1. Sn solute in Pd at 650 K: ML-r²SCAN free energy of grain boundary segregation -0.2 eV
2. PtGe on AlGaAs2(001): ML-r²SCAN with HSE06 band edges (remark: this method failed a lab check) electron barrier height 1.0 eV
3. RbTlGeS3 (Pnma): ML-r²SCAN+rVV10 formation energy from the elements -0.8 eV/atom
4. a-As24Sb76: an ML model of a learned potential ρ_mass 5.7 g/cc
5. Lu2N5ScW (C2/m): ML-r²SCAN, quasi-harmonic to first order direction-averaged linear expansion coefficient α_L(300 K) computed with the r2SCAN functional 6 ppm/K
6. thulium arsenide (Fm-3m): ML-r²SCAN (remark: without LO-TO splitting) highest phonon wavenumber at q = 0 (without LO–TO splitting) 149 cm⁻¹
7. a-As20In11Se69: ML-r²SCAN with HSE06's shift (remark: a learned potential made the glass; this method failed a lab check) estimated Tauc optical gap 1.4 eV
8. InNb2O8Sb (R-3): ML-r²SCAN (remark: without LO-TO splitting) highest phonon wavenumber at q = 0 (without LO–TO splitting) 838 cm⁻¹